Q: What does ML-HSE06 give for a Ga dopant on a Ge site (Ga_Ge) in GeSi₇ [P-43m] (remark: further charges may be stable)?
A: The (0/−1) acceptor level below the conduction band is 0.89 eV.

Task: estimate the ML-r2SCAN with HSE06 band edges result for a Ga dopant on a Mg site (Ga_Mg) in Ag₂MgSiSe₃S [Cm] (remark: further charges may be stable).
Answer: (0/−1) acceptor level below the conduction band 0.29 eV

Task: estimate the ML-HSE06 result for the Sb self-interstitial (Sbᵢ) in aluminium antimonide [P6₃mc] (remark: further charges may be stable).
Answer: (0/−1) acceptor level below the conduction band 0.90 eV

Q: What does ML-r2SCAN with HSE06 band edges give for a Be dopant on a Ge site (Be_Ge) in Ge₅Si₁₁ [Cm] (remark: further charges may be stable)?
A: The (0/−1) acceptor level below the conduction band is 0.97 eV.

Q: What does ML-HSE06 give for a Mg dopant on an In site (Mg_In) in indium sesquiselenide [Cc] (remark: further charges may be stable)?
A: The (0/−1) acceptor level below the conduction band is 1.26 eV.

Task: estimate the ML-DD-RSH-CAM result for antisite B on the P sublattice (B_P) in Ca₃B₂P₄ [Pnnm] (remark: further charges may be stable).
Answer: (0/−1) acceptor level below the conduction band 1.02 eV

Task: estimate the ML-r2SCAN+rVV10 with HSE06 band edges result for a Se dopant on a P site (Se_P) in SrCaP₂ [P-62m] (remark: further charges may be stable).
Answer: (0/−1) acceptor level below the conduction band 0.71 eV

Task: estimate the ML-r2SCAN+rVV10 with HSE06 band edges result for a Sb dopant on a Te site (Sb_Te) in KNaTe [Pnma] (remark: further charges may be stable).
Answer: (0/−1) acceptor level below the conduction band 1.52 eV

Task: estimate the ML-r2SCAN with HSE06 band edges result for a Mg dopant on a Sr site (Mg_Sr) in SrCa₅O₆ [C2/m] (remark: further charges may be stable).
Answer: (0/−1) acceptor level below the conduction band 0.16 eV

Q: What does ML-r2SCAN+rVV10 with HSE06 band edges give for F on Te's site in TiGeTe6 [C2/m] (remark: further charges may be stable)?
A: The (0/−1) acceptor level below the conduction band is 0.20 eV.

Q: What does ML-r2SCAN+rVV10 with HSE06 band edges give for antisite Ag on the Cd sublattice (Ag_Cd) in AlCd₄GaAg₂Se₈ [Pna2₁] (remark: further charges may be stable)?
A: The (0/−1) acceptor level below the conduction band is 1.32 eV.

Task: estimate the ML-r2SCAN with HSE06 band edges result for Li vacancy in Li4C7 [P21/c] (remark: further charges may be stable).
Answer: (0/−1) acceptor level below the conduction band 1.85 eV

Task: estimate the ML-HSE06 result for Nb vacancy in Y3Lu2Nb5F30 [Pm] (remark: further charges may be stable).
Answer: (0/−1) acceptor level below the conduction band 1.34 eV

Task: estimate the ML-r2SCAN with HSE06 band edges result for a N dopant on an O site (N_O) in BaPtTeO₆ [P312] (remark: further charges may be stable).
Answer: (0/−1) acceptor level below the conduction band 1.21 eV

Task: estimate the ML-r2SCAN+rVV10 with HSE06 band edges result for antisite O on the Co sublattice (O_Co) in C₁₄H₂₀CoN₈O₈ [P-1] (remark: further charges may be stable).
Answer: (0/−1) acceptor level below the conduction band 1.72 eV

Q: What does ML-DD-RSH-CAM give for the S vacancy (V_S) in MgGaSeS [Cc] (remark: further charges may be stable)?
A: The (0/−1) acceptor level below the conduction band is 0.54 eV.